an ML model of a learned potential gives non-crystalline Si–Sr–O–N (25.7 at.% Si, 17.1 at.% Sr, 34.3 at.% O and 22.9 at.% N) a density of 3.54 g/cm3.
an ML model of a learned potential predicts that amorphous As63La37 oxynitride with 16% N has a density of 4.98 g/cm3.
an ML model of a learned potential predicts that non-crystalline GeSiTe (atomic ratio Ge:Si:Te = 27:11:62) has a density of 4.95 g/cm3.
an ML model of a learned potential gives amorphous Si88Sc12 oxynitride with 9% N a density of 2.42 g/cm3.
an ML model of a learned potential predicts that non-crystalline Ta–La–Si–O (13.3 at.% Ta, 13.3 at.% La, 6.7 at.% Si and 66.7 at.% O) has a density of 6.09 g/cm3.
an ML model of a learned potential gives amorphous P15Sb2Se67Te16 a density of 4.38 g/cm3.
an ML model of a learned potential gives non-crystalline Si–Al–O–N (23.6 at.% Si, 13.2 at.% Al, 55.6 at.% O and 7.6 at.% N) a density of 2.51 g/cm3.
an ML model of a learned potential gives non-crystalline Al–Sc–Si–O (16.8 at.% Al, 12.2 at.% Sc, 9.2 at.% Si and 61.8 at.% O) a density of 3.01 g/cm3.
an ML model of a learned potential predicts that non-crystalline Si–Y–Ti–O (18.1 at.% Si, 13.5 at.% Y, 3.9 at.% Ti and 64.4 at.% O) has a density of 3.56 g/cm3.
an ML model of a learned potential gives non-crystalline Si–Y–O–N (31 at.% Si, 5.5 at.% Y, 50.2 at.% O and 13.3 at.% N) a density of 2.87 g/cm3.
an ML model of a learned potential predicts that non-crystalline Si–La–Y–O–N (28.4 at.% Si, 4.9 at.% La, 4.5 at.% Y, 44.1 at.% O and 18 at.% N) has a density of 3.50 g/cm3.
an ML model of a learned potential gives non-crystalline Si–Ta–O–N (33.1 at.% Si, 2.5 at.% Ta, 48.3 at.% O and 16.1 at.% N) a density of 2.90 g/cm3.
an ML model of a learned potential gives non-crystalline Si–Mg–O (29.3 at.% Si, 6 at.% Mg and 64.7 at.% O) a density of 2.27 g/cm3.
an ML model of a learned potential predicts that amorphous Ba49Ti35Si16 oxide has a density of 4.39 g/cm3.
an ML model of a learned potential gives non-crystalline Al–Si–Mg–Ti–O (23 at.% Al, 7.4 at.% Si, 5.5 at.% Mg, 3.1 at.% Ti and 61 at.% O) a density of 2.81 g/cm3.
an ML model of a learned potential predicts that amorphous Si77La17Ti6 oxynitride with 20% N has a density of 3.24 g/cm3.
an ML model of a learned potential predicts that non-crystalline SiTeS (atomic ratio Si:Te:S = 17:67:16) has a density of 4.53 g/cm3.
an ML model of a learned potential predicts that non-crystalline Mg–Al–Si–O (24.8 at.% Mg, 15.9 at.% Al, 3.5 at.% Si and 55.8 at.% O) has a density of 2.86 g/cm3.
an ML model of a learned potential predicts that non-crystalline Al–Ta–Si–Sr–O (19.8 at.% Al, 9 at.% Ta, 4.7 at.% Si, 2.5 at.% Sr and 64 at.% O) has a density of 4.37 g/cm3.
an ML model of a learned potential gives non-crystalline SiSbTeSe (atomic ratio Si:Sb:Te:Se = 22:13:31:34) a density of 4.20 g/cm3.
an ML model of a learned potential predicts that non-crystalline Al–Te–Ta–O (19.9 at.% Al, 13 at.% Te, 3.2 at.% Ta and 63.9 at.% O) has a density of 4.24 g/cm3.
an ML model of a learned potential gives amorphous Sc55Si45 oxynitride with 21% N a density of 3.27 g/cm3.
an ML model of a learned potential gives amorphous Al57Si23Ta15Ti5 oxide a density of 3.58 g/cm3.
an ML model of a learned potential gives non-crystalline Si–Sr–La–O (19.4 at.% Si, 9.5 at.% Sr, 9.1 at.% La and 62 at.% O) a density of 4.00 g/cm3.